A fitted model's guesses for known or invented materials

P63/mmc BaAgP(10-10) on Fm-3m Tl2PtCl6(110)
functional: ML-r2SCAN+rVV10 with HSE06 band edges
conduction band step from Tl2PtCl6 to BaAgP: 0.54 eV

Sc2AlV9C7 [P4]
functional: ML-r2SCAN
elastic constant C33: 346 GPa

C7F5ZnN3S2 [P2_1/c]
functional: ML-r2SCAN+rVV10
energy spacing of the two uppermost valence bands: 0.001 eV

Ca2Ag2TeSeF2 [P4mm]
functional: ML-r2SCAN
F_vib including zero-point energy at 200 K: -0.5 meV/atom

Ba3BiS2 [P-3m1]
functional: ML-r2SCAN+rVV10
opaque-surface solar absorptance α_sol: 73.4 %

NaNi2VO6 [Cm]
functional: ML-r2SCAN+U+rVV10
cell volume per atom: 11.1 Å³ per atom

CuH26C11NCl3O6 [P-1]
functional: ML-r2SCAN+rVV10
predicted direct gap E_g^dir: 1.47 eV

Ag2ThI6 [C2/m]
functional: ML-r2SCAN+rVV10 shifted to the HSE06 gap
refractive index n (λ → ∞): 2.22

LiGe3N4 [Aea2]
functional: ML-r2SCAN+rVV10
electron DOS effective mass: 0.52 mₑ

Sr2SnMoPd4C2 [P2_1/m]
functional: ML-r2SCAN+rVV10
predicted band gap with SOC: 0.01 eV

Ti3Fe8Mg [R3m]
functional: ML-r2SCAN
universal anisotropy index A^U: 0.158

Ba2Ir2Ge2B [C2/m]
functional: ML-r2SCAN
C_abs/V of a small sphere in water (700–1350 nm): 7.45 μm²/μm³

triclinic bismuth niobate, point defect V_O[0]
functional: ML-r2SCAN
M_tot(with vacancy) − M_tot(pristine): 0.000 Bohr magnetons

Lu4AlIn4GaSn2O16 [P1]
functional: ML-r2SCAN+rVV10
m*_DOS,h: 4.6 mₑ

LiAlHf2N4 [P-1]
functional: ML-r2SCAN with spin–orbit coupling
conduction band spin-splitting energy: 0.0 meV

Rb6Ca7ZnGe21S32 [Pm]
functional: ML-HSE06
predicted band gap with SOC: 1.87 eV